{"compound": "orthorhombic potassium cobalt fluoride K₂Co₂F₇", "space_group": "Ama2", "method": "ML-HSE06", "ε∞": 2.39}
{"compound": "In₀.₁₂₅Al₀.₁₂₅Ga₀.₇₅Sb–InₓGa₁₋ₓAs (x = 0.25) heterointerface on a (001) In₀.₃₇₅Al₀.₆₂₅As substrate", "method": "ML-HSE06 with spin–orbit coupling", "remark": "this method failed a lab check", "conduction band offset (In₀.₂₅Ga₀.₇₅As relative to In₀.₁₂₅Al₀.₁₂₅Ga₀.₇₅Sb) [eV]": -0.65}
{"compound": "AuIrBe2", "space_group": "I-42m", "method": "ML-LDA", "modulus of elasticity in shear [GPa]": 84}
{"compound": "Pt(111)/SiO₂(001) (α-cristobalite type) interface", "method": "ML-r2SCAN+rVV10 with HSE06 band edges", "n-type Schottky barrier [eV]": 4.06}
{"compound": "P6/mmm YSi2(10-10) on Fm-3m CaO(100), fit 2", "method": "ML-r2SCAN+rVV10 with HSE06 band edges", "remark": "this method failed a lab check", "n-type Schottky barrier [eV]": 1.91}
{"compound": "rhombohedral calcium palladium oxide Ca₂Pd₃O₈", "space_group": "R3̄m", "method": "ML-r²SCAN", "ΔEf [eV per atom]": -1.42}
{"compound": "rhombohedral Zr₂Sc₄YKN₈", "space_group": "R3̄m", "method": "ML-r2SCAN, quasi-harmonic to first order", "mean linear thermal expansion coefficient at 300 K from r2SCAN [ppm/°C]": 9.4}
{"compound": "orthorhombic gadolinium tantalate", "space_group": "Cmc2₁", "method": "ML-r²SCAN", "compression modulus [GPa]": 146}
{"compound": "trigonal Zn₃As₄W₃O₂₀", "space_group": "P3̄1c", "method": "ML-HSE06", "ε∞": 4.11}
{"compound": "tetragonal sodium neodymium molybdenum oxide Na₅NdMo₄O₁₆", "space_group": "I4₁/a", "method": "ML-r²SCAN", "remark": "without LO-TO splitting", "top zone-centre optical mode [cm-1]": 942}
{"compound": "hexagonal intermetallic SrY₃Al₂", "space_group": "P6/mmm", "system": "Al_Y + Y_Al antisite pair, charge: 0", "method": "ML-r²SCAN", "close anti-site pair energy [eV]": 1.77}
{"compound": "monoclinic Pd₆C₃O₂", "space_group": "C2/m", "system": "migration of the oxygen vacancy, path: the easiest", "method": "ML-r2SCAN on a learned potential's paths", "activation energy for migration [eV]": 1.73}
{"compound": "cubic intermetallic MnAg₇", "space_group": "Fm3̄m", "method": "ML-r²SCAN", "compression modulus [GPa]": 102}
{"compound": "monoclinic Pb₆Se₅S", "space_group": "C2/m", "method": "ML-r2SCAN and r2SCAN+rVV10", "ε∞": 17.0}
{"compound": "orthorhombic intermetallic Pt₅ZnAl₂", "space_group": "Cmmm", "method": "ML-r²SCAN", "ΔEf [eV per atom]": -0.84}
{"compound": "monolayer HfSe2 on Ir(111)", "method": "ML-r2SCAN+rVV10", "rigid work of separation [J/m2]": 1.15}